# Learned estimates of DFT results (not first-principles results)

1. SrSn0.5Ti0.5O3/KTaO3 on Ba0.5Sr0.5HfO3(001): an ML model of a dielectric-dependent hybrid with spin–orbit coupling (remark: this method failed a lab check) barrier height for holes going from SrSn₀.₅Ti₀.₅O₃ to KTaO₃ -0.25 eV
2. amorphous Pt59Al24Sb17 oxide: ML-r²SCAN+rVV10 (remark: a learned potential made the glass) Young modulus 88 GPa
3. beta-titanium, dilute limit of Ag doping: ML-r2SCAN enthalpy of dissolution of the solute from its elemental form 0.20 eV
4. orthorhombic Sc₆IrAg₅ (Cmmm): ML-r2SCAN incompressibility 98 GPa